{"formula": "Fr5CuSb2", "sg": "Fmm2, no. 42", "case": "temperature: 300 K", "xc": "ML-r2SCAN+rVV10", "lattice contribution to thermal conductivity in the isotopically pure limit [W m-1 K-1]": 0.302}
{"formula": "RbCdZn2(BO3)2F", "sg": "P-31c, no. 163", "case": "temperature: 300 K", "xc": "ML-DFT-r2SCAN", "lattice contribution to thermal conductivity in the isotopically pure limit [W m-1 K-1]": 1.91}
{"formula": "SrNiMo2O8", "sg": "R-3, no. 148", "case": "temperature: 300 K", "xc": "ML-DFT-r2SCAN", "lattice contribution to thermal conductivity in the isotopically pure limit [W m-1 K-1]": 1.21}
{"formula": "CdZn2Te3", "sg": "Cc", "case": "at 300 K", "xc": "ML-DFT-r2SCAN", "lattice contribution to thermal conductivity in the isotopically pure limit [W m-1 K-1]": 6.2}
{"formula": "CrOF", "sg": "P21/c", "case": "at 300 K", "xc": "ML-DFT-r2SCAN", "lattice contribution to thermal conductivity in the isotopically pure limit [W m-1 K-1]": 24.0}
{"formula": "Ca2GeSiN4", "sg": "Pmn21, no. 31", "xc": "ML-DFT-r2SCAN", "average lattice thermal conductivity κ_L at 300 K without isotope scattering (Boltzmann transport equation, r2SCAN) [W m-1 K-1]": 13.2}
{"formula": "CsSrSbO3", "sg": "P213, no. 198", "xc": "ML-DFT-r2SCAN", "average lattice thermal conductivity κ_L at 300 K without isotope scattering (Boltzmann transport equation, r2SCAN) [W m-1 K-1]": 0.74}
{"formula": "CsAuO", "sg": "I4/mmm, no. 139", "case": "temperature: 300 K", "xc": "ML-r2SCAN+rVV10", "lattice contribution to thermal conductivity in the isotopically pure limit [W m-1 K-1]": 1.56}
{"formula": "Y4MoWO12", "sg": "P2/m, no. 10", "case": "temperature: 300 K", "xc": "ML-DFT-r2SCAN", "lattice contribution to thermal conductivity in the isotopically pure limit [W m-1 K-1]": 2.54}
{"formula": "ZnAl2GeAs4", "sg": "Pmn21", "xc": "ML-r2SCAN+rVV10", "average lattice thermal conductivity κ_L at 300 K without isotope scattering (Boltzmann transport equation, r2SCAN) [W m-1 K-1]": 27.8}
{"formula": "SrGeTeO6", "sg": "P312, no. 149", "xc": "ML-DFT-r2SCAN", "average lattice thermal conductivity κ_L at 300 K without isotope scattering (Boltzmann transport equation, r2SCAN) [W m-1 K-1]": 10.2}
{"formula": "Sr7Al4V4O23", "sg": "I41, no. 80", "case": "temperature: 300 K", "xc": "ML-DFT-r2SCAN", "lattice contribution to thermal conductivity in the isotopically pure limit [W m-1 K-1]": 2.07}
{"formula": "Cu2Al2TeS3", "sg": "C2", "xc": "ML-DFT-r2SCAN", "average lattice thermal conductivity κ_L at 300 K without isotope scattering (Boltzmann transport equation, r2SCAN) [W m-1 K-1]": 5.5}
{"formula": "CdMg3Te4", "sg": "P-43m", "xc": "ML-r2SCAN+rVV10", "average lattice thermal conductivity κ_L at 300 K without isotope scattering (Boltzmann transport equation, r2SCAN) [W m-1 K-1]": 6.5}
{"formula": "LaVB7SbS2O13", "sg": "C2/m, no. 12", "case": "temperature: 300 K", "xc": "ML-DFT-r2SCAN", "lattice contribution to thermal conductivity in the isotopically pure limit [W m-1 K-1]": 3.9}
{"formula": "Ba3SrSi2N4F4", "sg": "P-1, no. 2", "case": "temperature: 300 K", "xc": "ML-DFT-r2SCAN", "lattice contribution to thermal conductivity in the isotopically pure limit [W m-1 K-1]": 1.62}